Surrogate-model predictions for known or invented materials (not first-principles results).

| crystal | symmetry | system | method | adsorption energy of CO by HSE06+D4 [eV] |
|---|---|---|---|---|
| K2GeBr4Cl2 | I4/mmm, tetragonal | (101) face | an ML model of the study of adsorption in HSE06+D4 (starting from r2SCAN's structures) | -0.21 |